Machine-learning estimates, not calculations

1. cubic ZrB12 (100)/TaN (10-10) (P-62m) interface: ML-estimated r²SCAN+rVV10 work of separation 4.2 J/m²
2. tetragonal BaTe2 (101)/cubic ZnSe (110) interface: ML-estimated r²SCAN+rVV10 work of separation 0.5 J/m²
3. hexagonal Tc (0001)/orthorhombic V3B4 (110) interface: ML-estimated r²SCAN+rVV10 work of separation 4.8 J/m²
4. P63/mmc Mg(0001) on P21/m Pt6Si5(001): ML-estimated r²SCAN+rVV10 work of separation 2.6 J/m²
5. cubic NbO (100)/tetragonal Hf5Te4 (110) interface: ML-estimated r²SCAN+rVV10 work of separation 1.8 J/m²
6. GaSe (0001) (P-6m2)/tetragonal SnO2 (100) interface: ML-estimated r²SCAN+rVV10 work of separation 0.3 J/m²
7. cubic ZnSe2 (110)/cubic ScPtSb (110) interface: ML-estimated r²SCAN+rVV10 work of separation 1.7 J/m²
8. cubic Pb (111)/orthorhombic Pt2Ge3 (100) interface: ML-estimated r²SCAN+rVV10 work of separation 2 J/m²
9. tetragonal SrGa4 (101)/tetragonal NbBO4 (100) interface: ML-estimated r²SCAN+rVV10 (remark: this method failed a lab check: work of separation) work of separation 1.1 J/m²
10. Pm-3m SrZrO3(110) on Cc Cu2GeS3(010): ML-estimated r²SCAN+rVV10 work of separation 0.9 J/m²
11. cubic ZrCoBi (100)/cubic Na3OCl (100) interface: ML-estimated r²SCAN+rVV10 work of separation 1.6 J/m²
12. cubic SnTe (110)/cubic La2Hf2O7 (110) interface: ML-estimated r²SCAN+rVV10 work of separation 0.5 J/m²
13. cubic Pt (111)/orthorhombic Cu2MgSiS4 (010) interface: ML-estimated r²SCAN+rVV10 (remark: this method failed a lab check: work of separation) work of separation 1.4 J/m²
14. P-3m1 CaMg2Bi2(0001) on Pbca ZnSb(010): ML-estimated r²SCAN+rVV10 work of separation 0.7 J/m²
15. cubic V3Sn (100)/cubic Th (100) interface: ML-estimated r²SCAN+rVV10 work of separation 3.1 J/m²
16. hexagonal LaGa2 (0001)/trigonal IrGe4 (10-10) interface: ML-estimated r²SCAN+rVV10 work of separation 2.5 J/m²